Compound	Symmetry	Case	Theory	Result
La2Rh4AlP3	P-4m2	-	ML-r²SCAN	elastic stiffness constant C33 219 GPa
Cs2Sn3Hg3Cl14	I-4	-	ML-r2SCAN+rVV10 shifted to the HSE06 gap	direct absorption edge (α = 1 μm⁻¹) 3.60 eV
Ba2PtS3	Immm	-	ML-r2SCAN+rVV10	ratio of absorption cross-section to particle volume for a small sphere suspended in water at wavelengths of 700 to 1350 nm 3.95 μm²/μm³
trigonal MgAl2C2 (0001) covered by cubic SrHg (110)	-	-	ML-r2SCAN+rVV10	interface dipole potential -0.29 eV
La4In3	R-3	-	ML-r²SCAN	R(633 nm) 60.0 %
BaNiPt	P63/mmc	-	ML-r²SCAN	D(EF) 0.281 per eV per atom
Ag2Ga2Te3Se	C2	at 300 K	ML-r2SCAN+rVV10	frequency at 90% cumulative lattice thermal conductivity 81 cm^-1
NdTeF	P4/nmm	at a temperature of 300 K	ML-r²SCAN	100 × κC/(κP + κC) 3.7